Output of a DFT surrogate (not calculations).

When the (010) facet of SrPd2Se4 (P21/m, No. 11) (from the bulk band edges) is calculated with ML-r2SCAN+rVV10, the ionization potential is 5.55 eV.
When Zr3Co on AlGaAs2 (001) is calculated with ML-r2SCAN with HSE06 band edges (remark: this method failed a lab check), the electron barrier is 0.71 eV.